Machine-learning estimates, not calculations

1. AlN (P63mc), mobile interstitial Ag, q = +2, wurtzite: ML-predicted r2SCAN diffusion barrier 1.03 eV
2. bixbyite Y2O3, P(i)(-1): surrogate r2SCAN migration energy 1.43 eV
3. ZnO (P63mc), interstitial Ti diffusion, wurtzite, charge +4: ML-predicted r2SCAN long-range migration barrier 1.42 eV
4. HfO2 (P21/c), interstitial Cu atoms, q = 0, monoclinic: ML-estimated r2SCAN long-range migration barrier 1.97 eV
5. wurtzite GaN, Re on Ga moving with a neighbouring V_Ga in the -2 charge state: ML-estimated r2SCAN migration enthalpy 2.6 eV
6. α-Al2O3, Fe interstitial carrying total charge +4: ML-estimated r2SCAN activation energy for migration 4.31 eV
7. Si2N2O (Cmc21), Te on the N site paired with a N vacancy with charge 0, orthorhombic: estimated HSE06 activation energy for migration 4.82 eV
8. fcc Pt, Au_Pt–V_Pt pair: ML-r2SCAN migration barrier 1.41 eV
9. MgO, Ba_int in charge state +2, rock-salt: ML-HSE06 hopping barrier for long-range diffusion 1.81 eV
10. BAs (F-43m), I interstitial with charge +1, zinc-blende: ML-r2SCAN kinetic barrier to long-range diffusion 1.73 eV
11. ZnTe, In interstitial with charge +1, zinc-blende: estimated HSE06 migration energy 1.07 eV
12. LiTaO3, Ru_int with charge +3, rhombohedral: ML-r2SCAN energy barrier for diffusion (excluding formation) 2.91 eV
13. ZrO2, mobile interstitial Si carrying total charge 0, monoclinic: ML-r2SCAN migration barrier 2.26 eV
14. BeO (P63mc), As on interstitial sites, q = +1, wurtzite: surrogate r2SCAN migration barrier 1.47 eV
15. litharge-type SnO, +3 state of O-site I with an adjacent O vacancy: estimated r2SCAN migration energy 1.68 eV
16. silicon, interstitial Sb, q = -1: ML-r2SCAN hopping barrier for long-range diffusion 0.83 eV
17. In2O3 (Ia-3), +3 state of the interstitial Nb atom, bixbyite: ML-estimated r2SCAN rate-limiting migration barrier 1.7 eV
18. zinc-blende InP, Au(i), q = -1: estimated r2SCAN rate-limiting migration barrier 0.74 eV
19. GaAs (F-43m), interstitial Al diffusion, zinc-blende, charge -1: ML-predicted r2SCAN long-range migration barrier 1.02 eV
20. HfSiO4 (I41/amd), Mn interstitial [+2], zircon-type: ML-predicted r2SCAN hopping barrier for long-range diffusion 0.41 eV
21. BN (F-43m), +3 state of Cl substituting N and migrating via a N vacancy, zinc-blende: ML-predicted r2SCAN migration barrier 6.89 eV
22. Y3Al5O12, vacancy-assisted C on O sites (with V_O) [0], garnet: ML-estimated HSE06 activation energy for migration 1.81 eV
23. GaSb (F-43m), vacancy-assisted Cu on Ga sites (with V_Ga) in charge state +1, zinc-blende: ML-HSE06 migration enthalpy 1.4 eV
24. Ge (Fd-3m), H_Ge-V_Ge pair [+1], diamond-cubic: ML-r2SCAN migration barrier 1.27 eV
25. SiC, O on Si moving with a neighbouring V_Si [+2], 3C: ML-predicted r2SCAN energy barrier for diffusion (excluding formation) 7.41 eV
26. WSe2 (P63/mmc), Pt migration by the interstitial mechanism, bulk 2H, charge +1: surrogate r2SCAN migration energy 1.15 eV
27. NiSi, Te_Si-V_Si pair, orthorhombic: ML-estimated r2SCAN migration barrier 1.84 eV